{"compound": "Bi2Te2S", "space_group": "Pnma", "method": "ML-r2SCAN+rVV10 and r2SCAN", "polaronic electron mass [m₀]": 0.28}
{"compound": "BiPtSbO6", "space_group": "P312", "method": "ML-DFT (r2SCAN)", "Debye temperature TD [K]": 379}
{"compound": "RbTl2UBr6", "space_group": "R3", "method": "ML-r2SCAN+U+rVV10", "hole effective mass mh* in the (001) plane [m₀]": 34}
{"compound": "Ba2Ag3Ga", "space_group": "Cm", "method": "ML-DFT (r2SCAN)", "maximum Drude plasma frequency [eV]": 2.8}
{"compound": "CaAg2SiSe3S", "space_group": "P1", "method": "ML-r2SCAN+rVV10 and r2SCAN", "largest thickness-shear coupling k² [%]": 12}
{"compound": "Ba2Sr3MgP4O16", "space_group": "P2/m", "method": "ML-DFT (r2SCAN)", "phonon contribution to the Helmholtz free energy (T = 100 K) [meV/atom]": 79}
{"compound": "In7Ga3Co2", "space_group": "P4/nbm", "method": "ML-DFT (r2SCAN)", "−ε1/ε2 at 633 nm": 0.4}
{"compound": "NaK3Nb4O9(PO4)2", "space_group": "Ama2", "method": "ML-r2SCAN shifted to the HSE06 gap", "c-axis refractive index at 589 nm": 2.0}